compound  method  remark  result
amorphous aluminum-carbon-oxygen (68 at.% Al, 15 at.% C and 17 at.% O, 2.095 g/cm3)  ML-r2SCAN  a learned potential made the glass  static dielectric constant 12.3
junction between AlAs and In0.375Ga0.625As0.25P0.75 (substrate: GaAs(001))  ML-HSE06 + SOC  this method failed a lab check  ΔEv (AlAs relative to In0.375Ga0.625As0.25P0.75) -0.25 eV